Hg0.375Mg0.625Te/MgSe0.25Te0.75 on Al0.5625Ga0.4375Sb(001)
functional: ML-HSE06 with spin–orbit coupling
remark: this method failed a lab check
hole barrier from the first layer into the second: 0.64 eV

amorphous Si66Ti34 oxynitride with 42% N
functional: ML-r2SCAN with HSE06's shift
remark: a learned potential made the glass; this method failed a lab check
estimated Tauc gap: 3.47 eV

orthorhombic BaH$_{4}$Se$_{3}$ (Pmc2$_{1}$, orthorhombic)
functional: ML-r2SCAN+rVV10
estimated band gap: 3.44 eV

rhombohedral HfLi$_{4}$N$_{8}$Sr$_{2}$Zr$_{3}$ (R$\bar{3}$m, rhombohedral), neutral vacant N site, N-rich
functional: ML-DFT-r2SCAN
defect formation energy: 3.43 eV

orthorhombic FeGa$_{4}$Ru (Amm2, orthorhombic)
functional: ML-DFT-r2SCAN
estimated band gap: 0.00 eV

orthorhombic AlGa$_{2}$N$_{3}$ (Imm2, orthorhombic), Se substituting for N
functional: ML-r2SCAN with HSE06 band edges
remark: further charges may be stable
transition level above valence band (+1/0): 3.69 eV

triclinic InO$_{6}$Ti$_{2}$ (P$\bar{1}$, triclinic), (110) surface plane, from the bulk band edges
functional: ML-r2SCAN+U
ionization energy: 6.97 eV

monoclinic Al$_{15}$Pa$_{3}$Rh$_{6}$Sr$_{3}$Zn (P2$_{1}$/m, monoclinic)
functional: ML-DFT-r2SCAN
plasma frequency: 2.31 eV